Output of a DFT surrogate for materials that may not exist (not calculations):

P4/nmm BaHBr(001) on Cmcm Ta3N5(110) by ML-r²SCAN+rVV10 (remark: this method failed a lab check) → work of interfacial separation 0.45 J/m²
Ta5Ge3(101) [I4/mcm] on a MoS2(0001) [P63/mmc] substrate by ML-r²SCAN+rVV10 (remark: this method failed a lab check) → work of interfacial separation 1.36 J/m²
GaPO4(10-10) [P3121] on a MoSe2(0001) [P63/mmc] substrate by ML-r²SCAN+rVV10 (remark: this method failed a lab check) → work of interfacial separation 0.21 J/m²
Pm-3m CsPbF3(110) on Fdd2 Ag2O3(010) by ML-r²SCAN+rVV10 (remark: this method failed a lab check) → work of interfacial separation 1.23 J/m²